Surrogate-model predictions

formula; theory; remark; work of separation [J/m²]
hexagonal Sc₅Si₃ (10-10) on a cubic perovskite potassium tantalate (110) substrate; ML-estimated r2SCAN+rVV10; this method failed a lab check: work of separation; 2.3
anti-K2NiF4-type Ca₄P₂O (001) on a cubic SnF₃ (100) substrate; ML-estimated r2SCAN+rVV10; -; 1.3
rock salt-type barium oxide (001) covered by scandium (0001); ML-estimated r2SCAN+rVV10; this method failed a lab check: a work of adhesion's change between two substrates; 1.3
Im-3m Na(111) on R-3m Th3N4(0001); ML-estimated r2SCAN+rVV10; this method failed a lab check: work of separation; 0.6
Pm-3n Nb3Au(110) on Cmcm NbB(001); ML-estimated r2SCAN+rVV10; -; 4.8
R-3m Ti5Al2C3(0001) on F-43m SiGe(110); ML-estimated r2SCAN+rVV10; this method failed a lab check: work of separation; 3.8
tetragonal yttrium disilicide (001) on a tetragonal titanium hydride (101) substrate; ML-estimated r2SCAN+rVV10; -; 2
F-43m SiC(110) on Fm-3m NaBr(110); ML-estimated r2SCAN+rVV10; -; 0.9
cubic LiZn (111) on a cubic ScPd₃ (111) substrate; ML-estimated r2SCAN+rVV10; -; 2.2
cubic yttrium dihydride (111) on a rhombohedral Ca₂Pt₃O₈ (0001) substrate; ML-estimated r2SCAN+rVV10; this method failed a lab check: work of separation; 4.2
cubic vanadium dihydride (111) on a cubic silver chloride (100) substrate; ML-estimated r2SCAN+rVV10; this method failed a lab check: work of separation; 0.7
full-Heusler Co₂FeGa (111) on a cubic Co₂MnSi (111) substrate; ML-estimated r2SCAN+rVV10; -; 6
rhombohedral antimony (0001) on a Fe2P-type palladium silicide (0001) substrate; ML-estimated r2SCAN+rVV10; -; 1.2
orthorhombic platinum monogermanide (011) on a γ-Ni (100) substrate; ML-estimated r2SCAN+rVV10; -; 3
tetragonal K₂HgO₂ (110) on an orthorhombic silver(III) oxide (010) substrate; ML-estimated r2SCAN+rVV10; -; 1.8
MgCu2-type ZrW₂ (110) on a hexagonal Hf₅Si₃ (10-10) substrate; ML-estimated r2SCAN+rVV10; -; 6